Machine-learning estimates, not calculations

crystal & theory & remark & work of interfacial separation [J/m2] \\
\hline
cubic SrHg (100)/tetragonal Hf$_{3}$Ge$_{2}$ (111) & surrogate r2SCAN+rVV10 & - & 2.1 \\
Cmcm Fe3Al2Si4(010) on Fm-3m Ni(110) & surrogate r2SCAN+rVV10 & - & 4.8 \\
tetragonal TaO$_{2}$ (100)/tetragonal TiAl$_{3}$ (101) & surrogate r2SCAN+rVV10 & - & 2 \\
fcc Co (111)/rhombohedral Bi$_{2}$Te$_{3}$ (0001) & surrogate r2SCAN+rVV10 & this method failed a lab check: work of separation & 1.3 \\
hexagonal Ti$_{2}$InN (0001)/rutile RuO$_{2}$ (100) & surrogate r2SCAN+rVV10 & - & 5.6 \\
trigonal SiO$_{2}$ (10$\bar{1}$1)/columbite MgNb$_{2}$O$_{6}$ (010) & surrogate r2SCAN+rVV10 & - & 2.3 \\
Cmce Ga(111) on P63/mmc WSe2(0001) & surrogate r2SCAN+rVV10 & this method failed a lab check: work of separation & 0.5 \\
hexagonal Zr$_{5}$Ge$_{3}$ (0001)/CrB-type NiB (111) & surrogate r2SCAN+rVV10 & - & 3 \\
hexagonal Mg (0001)/orthorhombic BaSiN$_{2}$ (010) & surrogate r2SCAN+rVV10 & this method failed a lab check: work of separation & 0.3 \\
cubic LaRu$_{2}$ (110)/cubic Li$_{3}$Sb (110) & surrogate r2SCAN+rVV10 & this method failed a lab check: work of separation & 1.9 \\
ε-Cu$_{15}$Si$_{4}$ (100)/rock-salt PaN (100) & surrogate r2SCAN+rVV10 & - & 2.4 \\
Fm-3m ScSb(100) on P42/mnm SnO2(110) & surrogate r2SCAN+rVV10 & this method failed a lab check: work of separation & 1.1 \\